Formula & Symmetry & Method & Atomisation energy per atom [eV atom⁻¹] \\
\hline
LiNTh$_2$ & Pmma, #51 & ML-r2SCAN meta-GGA & 5.29 \\